Surrogate-model predictions

Task: estimate the ML-estimated HSE06 result for B on Hf's site next to Mg on Hf's site in monoclinic HfO2.
Answer: energy gain upon B_Hf(+1) + Mg_Hf(0) → B_Hf–Mg_Hf(+1) 1.53 eV

Task: estimate the ML-estimated HSE06 result for a complex of Sb at a Si site and a Cl atom at an interstitial site in 4H-SiC.
Answer: pair binding energy at total charge +2 -0.56 eV

Q: What does ML-predicted HSE06 give for Ag on Si's site next to As on Si's site in alpha-quartz SiO2?
A: The binding energy of the neutral pair is 4.28 eV.

Q: What does ML-predicted HSE06 give for a Ti_Hf substitution paired with an extra, interstitial C atom in HfZrO4 [Pc] (an ordered alloy)?
A: The binding energy with pair and constituents neutral is 0.89 eV.

Q: What does estimated HSE06 give for the 1NN complex of As substituting for Si with a single Mn interstitial in silicon?
A: The binding energy at E_F = mid-gap is -0.3 eV.

Task: estimate the ML-estimated HSE06 result for C in place of one Zr atom next to Na at a Zr site in monoclinic ZrO2.
Answer: binding energy with pair and constituents neutral 2.27 eV

Task: estimate the ML-HSE06 result for the Y_Ga substitutional defect adjacent to In on the Ga sublattice in monoclinic Ga2O3.
Answer: binding energy in the neutral charge state -0.02 eV

Task: estimate the ML-predicted HSE06 result for the first-neighbour pair formed by Si substituting for N and the K_Ga substitutional defect in wurtzite GaN.
Answer: binding energy for E_F pinned at the valence band's top 5.05 eV